A fitted model's guesses for possibly hypothetical materials (not first-principles results).

When In2CaAg6 [P6/mmm, no. 191] is calculated with ML-r2SCAN meta-GGA, the shear modulus is 19.6 GPa.

When F_O in Te3SeO8 [P-1, no. 2] (Δμ at the growth limit of lowest defect ΔHf) is calculated with ML-r2SCAN+rVV10 with HSE06 band edges (remark: further charges may be stable), the formation energy with Fermi level in mid gap is 0.70 eV.

We ran ML-HSE06 hybrid DFT on Y2MnTiO6 [P2_1/c, no. 14] and found that its electronic permittivity is 4.62.

When P-3m1 ZrSe2(0001) on Fm-3m GeTe(111), fit 2 is calculated with ML-r2SCAN+rVV10 with HSE06 band edges, the valence offset (film less substrate) is -0.83 eV.

When the (103) surface of Cd2HgZnS4 [I-42m] is calculated with ML-r2SCAN+rVV10, the surface energy is 0.62 J/m².

When the (11-20) face of ScPt2Sn3 [P6/mmm, no. 191] is calculated with ML-r2SCAN+rVV10, the work function is 4.35 eV.

When R-3m RbSmSe2(10-11) on R-3m Sb2Te3(0001) is calculated with ML-r2SCAN+rVV10 (remark: this method failed a lab check), the work of separation is 0.21 J/m².

We ran ML-r2SCAN meta-GGA on Sr7Pt2Co2 [Imm2, no. 44] and found that its plasma frequency is 1.56 eV.

When TiPt8 on c-BN(001) is calculated with ML-r2SCAN meta-GGA, the interface energy is 3.74 J/m².

When the Zn0.625Cd0.375S0.625Se0.375/Ge heterojunction on ZnSe(001) is calculated with ML-HSE06 with spin–orbit coupling (remark: this method failed a lab check), the hole barrier from the first layer into the second is -1.75 eV.

We ran ML-r2SCAN meta-GGA on YIn3S6 [P2_1/m, no. 11] and found that its electronic permittivity by r2SCAN is 7.53.

We ran ML-r2SCAN+rVV10 with HSE06 band edges on C2/c BiO2(001) on Fd-3m C(110) and found that its valence offset (film less substrate) is -0.18 eV.

We ran ML-r2SCAN meta-GGA on a-W22B59P13C6 (remark: a learned potential made the glass) and found that its density is 8.72 g/cm³.

When Al(100)/ML TiS3 is calculated with ML-r2SCAN+rVV10, the unrelaxed work of separation is 2.41 J/m².

We ran ML-r2SCAN+rVV10 with HSE06 band edges on C on Sb's site in InAl2Sb3 [Imm2] (in the growth that favours it most) (remark: further charges may be stable) and found that its formation energy with Fermi level in mid gap is 1.72 eV.

When N on S's site in Sb8Se3S9 [P-1] (in the growth that favours it most) is calculated with ML-r2SCAN+rVV10 with HSE06 band edges (remark: further charges may be stable), the formation energy with Fermi level in mid gap is 2.13 eV.

When the (20-1) face of Ca2V2C3 [C2/m, no. 12] is calculated with ML-r2SCAN+rVV10, the surface energy is 1.27 J/m².

We ran ML-r2SCAN+rVV10 on the (10-14) surface of SrMgS2 [R-3m] and found that its ionization potential is 4.92 eV.

When Sb(01-15) deposited on Sr3SiO5(110) is calculated with ML-r2SCAN+rVV10 with HSE06 band edges (remark: this method failed a lab check), the electron barrier is 3.34 eV.

When SrCa2Sn3N6 [P-3m1, no. 164] is calculated with ML-r2SCAN+rVV10, the shear modulus is 102 GPa.

When Y2(SeO3)3 [P63/m] is calculated with ML-HSE06 hybrid DFT, the electronic permittivity is 2.79.

We ran ML-r2SCAN+D3 on a-Si16Te5Se65S14 (remark: a learned potential made the glass) and found that its formation energy is -0.17 eV/atom.

When the In0.6875Ga0.3125P0.9375Sb0.0625/In0.5625Ga0.4375As0.125P0.875 heterojunction on InP(001) is calculated with ML-HSE06 with spin–orbit coupling (remark: this method failed a lab check), the electron barrier from the first layer into the second is 0.07 eV.

We ran ML-HSE06 hybrid DFT on the (01-12) face of SrMnCl6 [R-3m, no. 166] (from the bulk band edges) and found that its ionization potential is 8.39 eV.